| Crystal | Functional | Remark | Schottky barrier height for electrons [eV] |
|---|---|---|---|
| RuAl(110)/1L WSSe (S side down) junction | ML-r2SCAN+rVV10 with HSE06 band edges | this method failed a lab check | 0.70 |
| monolayer BiOBr on Ni(100) | ML-r2SCAN+rVV10 with HSE06 band edges | this method failed a lab check | -0.50 |
| Ti(0001)/1L PdSe2 junction | ML-r2SCAN+rVV10 with HSE06 band edges | this method failed a lab check | 1.20 |
| Pb(111)/1L SnS2 junction | ML-r2SCAN+rVV10 with HSE06 band edges | this method failed a lab check | 0.16 |
| Ti2CCl2/1L ZrNCl junction | ML-r2SCAN+rVV10 with HSE06 band edges | this method failed a lab check | 0.27 |
| IrO2(110)/1L GeS junction | ML-r2SCAN+rVV10 with HSE06 band edges | this method failed a lab check | 1.40 |
| Mo(100)/1L h-BN junction | ML-r2SCAN+rVV10 with HSE06 band edges | this method failed a lab check | 1.91 |
| monolayer ZrNCl on As(0001) | ML-r2SCAN+rVV10 with HSE06 band edges | this method failed a lab check | 0.25 |
| NiTe2/1L InSe junction | ML-r2SCAN+rVV10 with HSE06 band edges | this method failed a lab check | 0.55 |
| HfN(100)/1L h-BN junction | ML-r2SCAN+rVV10 with HSE06 band edges | this method failed a lab check | 0.75 |
| Ir(111)/1L WSSe (Se side down) junction | ML-r2SCAN+rVV10 with HSE06 band edges | this method failed a lab check | 1.15 |
| Td-MoTe2/1L WSi2N4 junction | ML-r2SCAN+rVV10 with HSE06 band edges | this method failed a lab check | 1.68 |
| Pd(100)/1L α-In2Se3 (tetrahedral In down) junction | ML-r2SCAN+rVV10 with HSE06 band edges | this method failed a lab check | 0.42 |
| RuO2(110)/1L GaSe junction | ML-r2SCAN+rVV10 with HSE06 band edges | this method failed a lab check | 2.09 |
| Zn(10-10)/1L ZrSe3 junction | ML-r2SCAN+rVV10 with HSE06 band edges | this method failed a lab check | 0.38 |
| WSi2(110)/1L Sb2Te3 junction | ML-r2SCAN+rVV10 with HSE06 band edges | this method failed a lab check | -0.22 |